{"formula": "W3Mo2Zr3N8", "sg": "No. 155", "case": "(01-15)-oriented surface", "xc": "ML-r2SCAN", "r2SCAN-calculated adsorption energy E_ads for OH [eV]": -2.1}
{"formula": "GaMnCr4", "sg": "No. 12", "case": "(113)-oriented surface", "xc": "an ML model of the study of adsorption in HSE06 (starting from r2SCAN's structures)", "HSE06 adsorption energy of O [eV]": -1.5}
{"formula": "Pt3Ge2", "sg": "No. 62", "case": "(001)-oriented surface", "xc": "ML-r2SCAN", "r²SCAN ΔE_ads(C) [eV]": 3.6}
{"formula": "Ni3SnSi2", "sg": "No. 12", "case": "(11-3)-oriented surface", "xc": "ML-RPBE", "DFT-RPBE adsorption energy E_ads of H [eV]": -0.3}